{"compound": "P-3m1 PtSe2(0001) on Pm-3m BaSnO3(100)", "method": "ML-r2SCAN+rVV10 with HSE06 band edges", "remark": "this method failed a lab check", "Schottky barrier Φ_n [eV]": 1.04}
{"compound": "cubic ScPd₃(111) on aragonite-type LaBO₃(101), fit 3", "method": "ML-r2SCAN+rVV10 with HSE06 band edges", "remark": "this method failed a lab check", "Schottky barrier Φ_n [eV]": 2.62}
{"compound": "cubic Ir₃Ge₇(110) on rock-salt MgO(100)", "method": "ML-r2SCAN+rVV10 with HSE06 band edges", "remark": "this method failed a lab check", "Schottky barrier Φ_n [eV]": 3.34}
{"compound": "Fm-3m Th(100) on F-43m ZnSe(100)", "method": "ML-r2SCAN+rVV10 with HSE06 band edges", "remark": "this method failed a lab check", "Schottky barrier Φ_n [eV]": 0.89}
{"compound": "β-W(110) on cubic CaO(100)", "method": "ML-r2SCAN+rVV10 with HSE06 band edges", "remark": "this method failed a lab check", "Schottky barrier Φ_n [eV]": 1.30}
{"compound": "orthorhombic Cr₃C₂(100) on tetragonal CuAlS₂(101)", "method": "ML-r2SCAN+rVV10 with HSE06 band edges", "remark": "this method failed a lab check", "Schottky barrier Φ_n [eV]": 1.60}
{"compound": "TiSi₂(111) [Fddd] on cubic C(111)", "method": "ML-r2SCAN+rVV10 with HSE06 band edges", "remark": "this method failed a lab check", "Schottky barrier Φ_n [eV]": 4.15}
{"compound": "D03 Fe₃Al(110) on orthorhombic GeS(001)", "method": "ML-r2SCAN+rVV10 with HSE06 band edges", "remark": "this method failed a lab check", "Schottky barrier Φ_n [eV]": 1.07}
{"compound": "rock-salt LaBi(100) on cubic SrF₂(111)", "method": "ML-r2SCAN+rVV10 with HSE06 band edges", "remark": "this method failed a lab check", "Schottky barrier Φ_n [eV]": 2.31}
{"compound": "orthorhombic NiGe(101) on cubic PoO₂(111)", "method": "ML-r2SCAN+rVV10 with HSE06 band edges", "remark": "this method failed a lab check", "Schottky barrier Φ_n [eV]": -0.18}
{"compound": "hexagonal Ta₂GaC(0001) on cubic LaAlO₃(110)", "method": "ML-r2SCAN+rVV10 with HSE06 band edges", "remark": "this method failed a lab check", "Schottky barrier Φ_n [eV]": 0.59}
{"compound": "bcc Li(110) on rhombohedral GeSb₂Te₄(0001)", "method": "ML-r2SCAN+rVV10 with HSE06 band edges", "remark": "this method failed a lab check", "Schottky barrier Φ_n [eV]": -0.17}
{"compound": "cubic RuAl(100) on tetragonal Zn₃P₂(001)", "method": "ML-r2SCAN+rVV10 with HSE06 band edges", "remark": "this method failed a lab check", "Schottky barrier Φ_n [eV]": 0.72}
{"compound": "Pnma Cr3C2(001) on I-42m Cu2CdSnS4(001)", "method": "ML-r2SCAN+rVV10 with HSE06 band edges", "remark": "this method failed a lab check", "Schottky barrier Φ_n [eV]": 0.38}
{"compound": "MoSi2-type TaNi₂(110) on rhombohedral InF₃(011̄2)", "method": "ML-r2SCAN+rVV10 with HSE06 band edges", "remark": "this method failed a lab check", "Schottky barrier Φ_n [eV]": 0.65}
{"compound": "cubic HoTl(110) on tetragonal AlGaAs₂(100) [zincblende (110)]", "method": "ML-r2SCAN+rVV10 with HSE06 band edges", "remark": "this method failed a lab check; 4f levels left out", "Schottky barrier Φ_n [eV]": 0.77}
{"compound": "hexagonal Ru(0001) on cubic ZnS(110)", "method": "ML-r2SCAN+rVV10 with HSE06 band edges", "remark": "this method failed a lab check", "Schottky barrier Φ_n [eV]": 0.91}
{"compound": "tetragonal W₅Si₃(101) on zinc-blende BeTe(110)", "method": "ML-r2SCAN+rVV10 with HSE06 band edges", "remark": "this method failed a lab check", "Schottky barrier Φ_n [eV]": 1.33}
{"compound": "orthorhombic HfTe₅(010) on chalcopyrite AgGaTe₂(101)", "method": "ML-r2SCAN+rVV10 with HSE06 band edges", "remark": "this method failed a lab check", "Schottky barrier Φ_n [eV]": 0.65}
{"compound": "orthorhombic SrRuO₃(010) on BaZn₂As₂(0001) [P3̄m1], fit 2", "method": "ML-r2SCAN+rVV10 with HSE06 band edges", "remark": "this method failed a lab check", "Schottky barrier Φ_n [eV]": 0.51}
{"compound": "hexagonal BaAg₅(0001) on hexagonal GaN(112̄0)", "method": "ML-r2SCAN+rVV10 with HSE06 band edges", "remark": "this method failed a lab check", "Schottky barrier Φ_n [eV]": 1.12}
{"compound": "orthorhombic YSi(010) on rhombohedral NaYS₂(0001)", "method": "ML-r2SCAN+rVV10 with HSE06 band edges", "remark": "this method failed a lab check", "Schottky barrier Φ_n [eV]": 0.07}
{"compound": "orthorhombic Mo₂C(010) on cubic NaCl(110), fit 2", "method": "ML-r2SCAN+rVV10 with HSE06 band edges", "remark": "this method failed a lab check", "Schottky barrier Φ_n [eV]": 1.67}
{"compound": "Fm-3m Pt(111) on P63/mmc BaAgP(11-20), fit 2", "method": "ML-r2SCAN+rVV10 with HSE06 band edges", "remark": "this method failed a lab check", "Schottky barrier Φ_n [eV]": 0.38}